Machine-learning estimates, not calculations

| Compound | Functional | Remark | Work of separation W$_{sep}$ [J/m^2] |
|---|---|---|---|
| Al (110) (Fm$\bar{3}$m)/Y$_2$BiO$_2$ (101) (I4/mmm) interface | ML-r²SCAN+rVV10 | - | 1.22 |
| Ag$_3$AsS$_3$ (11$\bar{2}$0) (R3c)/CuAlTe$_2$ (001) (I$\bar{4}$2d) interface | ML-r²SCAN+rVV10 | - | 0.54 |
| Pt$_2$Te$_3$ (0001) (R$\bar{3}$m)/YGe$_3$ (001) (Cmcm) interface | ML-r²SCAN+rVV10 | - | 0.85 |
| Hf$_2$Ge (101) (I4/mcm)/WSe$_2$ (0001) (P6$_3$/mmc) interface | ML-r²SCAN+rVV10 | this method failed a lab check: work of separation | 0.66 |
| MgAg (111) (Pm$\bar{3}$m)/ZnSe (100) (F$\bar{4}$3m) interface | ML-r²SCAN+rVV10 | this method failed a lab check: work of separation | 1.19 |
| Fdd2 Au2O3(110) on P63/mmc BN(0001) | ML-r²SCAN+rVV10 | - | 0.65 |
| NiMnSb (110) (F$\bar{4}$3m)/HfH$_2$ (101) (I4/mmm) interface | ML-r²SCAN+rVV10 | - | 2.12 |
| NbAs$_2$ (20$\bar{1}$) (C2/m)/Rb$_2$Se (110) (Fm$\bar{3}$m) interface | ML-r²SCAN+rVV10 | this method failed a lab check: work of separation | 0.62 |
| I4/mcm Hf2Ge(101) on Cmcm InVO4(010) | ML-r²SCAN+rVV10 | this method failed a lab check: work of separation | 2.23 |
| Fm-3m TiN(100) on Fd-3m LaMg2(100) | ML-r²SCAN+rVV10 | - | 1.88 |
| P63/mmc Re(0001) on Fm-3m TaN(100) | ML-r²SCAN+rVV10 | - | 3.97 |
| Sr$_3$BiN (110) (Pm$\bar{3}$m)/CdCN$_2$ (01$\bar{1}$2) (R$\bar{3}$m) interface | ML-r²SCAN+rVV10 | - | 0.83 |